Surrogate-model predictions

At the surrogate r2SCAN+rVV10 level, Fm-3m ScSb(100) on I4/mmm NbGa3(001) shows a W_sep of 1.7 J/m².
At the surrogate r2SCAN+rVV10 level, a film of cubic FeNi3(111) on face-centered cubic Pt(111) shows a W_sep of 4.5 J/m².
According to surrogate r2SCAN+rVV10, Fe(110) on NbB(010) (CrB structure) (remark: this method has passed no lab check, and failed one on pairs that react) has a W_sep of 4.4 J/m².
At the surrogate r2SCAN+rVV10 level, P63/mmc Sr(10-11) on P63/mmc Dy(10-11) shows a W_sep of 1.2 J/m².